Surrogate-model predictions

We ran ML-r2SCAN+rVV10 on a film of I41/amd titanium dioxide (101) on Cmc21 Y3GaO6(110) and found that its work of separation is 1.31 J/m^2.
We ran ML-r2SCAN+rVV10 on the yttrium phosphate (100)/nickel monoaluminide (110) interface (remark: this method failed a lab check: a work of adhesion's change between two substrates) and found that its work of separation is 0.71 J/m^2.
When a film of I4/mmm indium(101) on P4/nmm lanthanum copper oxyselenide (100) is calculated with ML-r2SCAN+rVV10 (remark: this method failed a lab check: work of separation), the work of separation is 0.73 J/m^2.
When a film of F-43m HfPdSn(100) on Fd-3m germanium(100) is calculated with ML-r2SCAN+rVV10, the work of separation is 2.13 J/m^2.
We ran ML-r2SCAN+rVV10 on Pm-3m PrHg(110) on Fm-3m InTe(110) and found that its work of separation is 1.53 J/m^2.
We ran ML-r2SCAN+rVV10 on a film of P63/mmc boron nitride (0001) on P63mc gallium nitride (0001)B and found that its work of separation is 0.52 J/m^2.
When R-3m Ge4As2Te7(0001) on P2/c InTaO4(010) is calculated with ML-r2SCAN+rVV10, the work of separation is 0.47 J/m^2.
We ran ML-r2SCAN+rVV10 on P-62m Pt2Ge(10-11) on Pmc21 ScAlN2(010) [wurtzite (10-10)] (remark: this method failed a lab check: work of separation) and found that its work of separation is 2.33 J/m^2.
When a film of C2/m Ni3Sn4(100) on P6/mmm titanium diboride (0001) is calculated with ML-r2SCAN+rVV10, the work of separation is 4.03 J/m^2.
When P63/mmc Ti3SiC2(10-12) on I-42m Ag2BaGeS4(110) is calculated with ML-r2SCAN+rVV10 (remark: this method failed a lab check: work of separation), the work of separation is 1.58 J/m^2.
When a film of Pnma titanium monosilicide (210) on I4/mmm Ba2HfS4(001) is calculated with ML-r2SCAN+rVV10 (remark: this method failed a lab check: work of separation), the work of separation is 1.17 J/m^2.
When a film of Cmcm scandium digermanide (010) on I41/amd hafnium silicate (101) is calculated with ML-r2SCAN+rVV10 (remark: this method failed a lab check: work of separation), the work of separation is 1.51 J/m^2.
When the potassium bromide (001)/calcium(111) interface is calculated with ML-r2SCAN+rVV10 (remark: this method failed a lab check: a work of adhesion's change between two substrates), the work of separation is 0.22 J/m^2.
When a film of Pm-3m MgAu(111) on F-43m aluminum phosphide (111)A is calculated with ML-r2SCAN+rVV10 (remark: this method failed a lab check: work of separation), the work of separation is 1.61 J/m^2.
We ran ML-r2SCAN+rVV10 on a film of Pnma hafnium monosilicide (110) on I4/mmm tungsten disilicide (001) and found that its work of separation is 2.86 J/m^2.
We ran ML-r2SCAN+rVV10 on P63/mcm Hf5Si3(10-10) on Fm-3m YB12(100) and found that its work of separation is 4.59 J/m^2.
We ran ML-r2SCAN+rVV10 on a film of R-3m LaCuO2(01-12) on Pnma barium hydride (100) and found that its work of separation is 0.89 J/m^2.
We ran ML-r2SCAN+rVV10 on a film of P4/mmm CuAu(101) on Cmcm niobium monoboride (001) and found that its work of separation is 3.46 J/m^2.
We ran ML-r2SCAN+rVV10 on a film of Fm-3m silver(111) on Fm-3m lead(111) and found that its work of separation is 1.53 J/m^2.
We ran ML-r2SCAN+rVV10 on a film of R-3m antimony(01-15) on Im-3m tantalum(110) and found that its work of separation is 2.59 J/m^2.
We ran ML-r2SCAN+rVV10 on a film of P-3m1 erbium oxyselenide (01-11) on I-42d silver gallium telluride (110) and found that its work of separation is 0.56 J/m^2.
When a film of Pm-3m LaCd(100) on P-62m Pt2Ge(10-10) is calculated with ML-r2SCAN+rVV10, the work of separation is 3.94 J/m^2.
We ran ML-r2SCAN+rVV10 on Re(0001) on CoSi(110) (FeSi structure) (remark: this method has passed no lab check, and failed one on pairs that react) and found that its work of separation is 4.09 J/m^2.
We ran ML-r2SCAN+rVV10 on a film of Fm-3m hafnium nitride (100) on P63/mmc ScAl3C3(10-10) (remark: this method failed a lab check: work of separation) and found that its work of separation is 1.92 J/m^2.